| formula | method | remark | W_sep [J/m²] |
|---|---|---|---|
| bcc Na(110) on tetragonal Ti₂N(110) | ML-r2SCAN+rVV10 | this method failed a lab check | 1.36 |
| tetragonal MnO₂(110) on rhombohedral RbHoS₂(10-14) | ML-r2SCAN+rVV10 | this method failed a lab check | 0.97 |
| tetragonal TaO₂(100) on monoclinic YTaO₄(001) | ML-r2SCAN+rVV10 | this method failed a lab check | 2.04 |
| Pca21 PtGeSe(010) on R-3m BaNiF6(11-20) | ML-r2SCAN+rVV10 | this method failed a lab check | 0.55 |
| cubic GaSb(110) on hexagonal MoSe₂(0001), fit 2 | ML-r2SCAN+rVV10 | this method failed a lab check | 0.23 |
| I-43d Sc4C3(110) on I4/m Ba2CaWO6(112) | ML-r2SCAN+rVV10 | this method failed a lab check | 2.20 |
| ε-GaSe(0001) on orthorhombic Ag₃Sn(001) | ML-r2SCAN+rVV10 | this method failed a lab check | 0.39 |
| tetragonal ZrAl₃(001) on orthorhombic InI(010) | ML-r2SCAN+rVV10 | this method failed a lab check | 0.90 |
| F-43m SiGe(110) on P-3m1 SnS2(0001) | ML-r2SCAN+rVV10 | this method failed a lab check | 0.80 |
| cubic ScPt₃(111) on cubic Si(111) | ML-r2SCAN+rVV10 | this method failed a lab check | 3.68 |
| P21/m HfTe3(001) on P2/c HgWO4(010) | ML-r2SCAN+rVV10 | this method failed a lab check | 0.34 |
| β-Mn-type Mo₃Al₂C(110) on cubic ZrC(100), fit 2 | ML-r2SCAN+rVV10 | this method failed a lab check | 3.23 |
| cubic GaSb(110) on tetragonal CdZnTe₂(001) [zincblende (100)], fit 4 | ML-r2SCAN+rVV10 | this method failed a lab check | 0.45 |
| Fddd RuAl2(111) on I-42d AgGaS2(101) | ML-r2SCAN+rVV10 | this method failed a lab check | 1.61 |
| monoclinic Pb₂O₃(100) on tetragonal CaO₂(001) | ML-r2SCAN+rVV10 | this method failed a lab check | 0.45 |
| P63/mmc VP(10-10) on I-4 Ni3P(110) | ML-r2SCAN+rVV10 | this method failed a lab check | 2.52 |
| rock-salt LiH(100) on cubic BaSnO₃(110) | ML-r2SCAN+rVV10 | this method failed a lab check | 0.83 |
| orthorhombic YGe(010) on hexagonal NbAu₂(11-20) | ML-r2SCAN+rVV10 | this method failed a lab check | 2.82 |
| cubic YZn(110) on cubic CdTe(110) | ML-r2SCAN+rVV10 | this method failed a lab check | 1.40 |
| C2/m As2Te3(201) on P3221 SiO2(10-11), fit 2 | ML-r2SCAN+rVV10 | this method failed a lab check | 0.92 |
| δ-NbN(100) on cubic InSb(100) | ML-r2SCAN+rVV10 | this method failed a lab check | 1.02 |
| Pbcn MgTe2O5(110) on Cmce LaOS(110) | ML-r2SCAN+rVV10 | this method failed a lab check | 0.94 |
| cubic AlP(110) on tetragonal InGaP₂(001) [zincblende (100)] | ML-r2SCAN+rVV10 | this method failed a lab check | 1.13 |
| tetragonal KAlF₄(001) on orthorhombic Ca₃AsN(110) | ML-r2SCAN+rVV10 | this method failed a lab check | 0.61 |